crystalline Hf$_{3}$TiC$_{4}$ gate electrode on SiO$_{2}$ by ML-DFT-r2SCAN (remark: a learned potential made the glass) → work of separation W$_{sep}$ without relaxation 1.02 J m-2